compound & symmetry & case & theory & remark & result \\
\hline
a-SrPTe (atomic ratio Sr:P:Te = 9:5:86) & - & - & ML-r2SCAN+rVV10 & a learned potential made the glass & Young's modulus 20.5 GPa \\
Na$_{2}$ZnGeSe$_{4}$ & I-4 & V$_{\mathrm{Na}}$ center & ML-hybrid DFT (HSE06) & further charges may be stable & (0/-) acceptor level above the valence band 0.35 eV \\
a-Si$_{28.3}$Zr$_{5}$O$_{66.7}$ & - & - & ML-r2SCAN+rVV10 & a learned potential made the glass & Young's modulus 66 GPa \\
In$_{2}$Ga$_{4}$As$_{3}$P$_{3}$ & R-3 & (01-18) surface, from the bulk band edges & ML-r2SCAN+rVV10 & - & E$_{vac}$ − E$_{VBM}$ 5.14 eV \\
La$_{2}$PtGeN & P2$_{1}$/m & - & ML-DFT (r2SCAN) & - & modulus of rigidity 30.0 GPa \\
TaWReBe & F-43m & (110) surface & ML-RPBE & - & RPBE adsorption energy of H -0.77 eV \\
HgCd$_{3}$Se$_{4}$ & Pmn2$_{1}$ & Si$_{\mathrm{Cd}}$ center & ML-r2SCAN+rVV10 with HSE06 band edges & further charges may be stable & (0/-) acceptor level above the valence band 1.58 eV \\
LaY(BO$_{3}$)$_{2}$ & I-4 & - & ML-DFT (r2SCAN) & - & electronic dielectric permittivity ε$_{el}$ (r2SCAN meta-GGA) 3.51 \\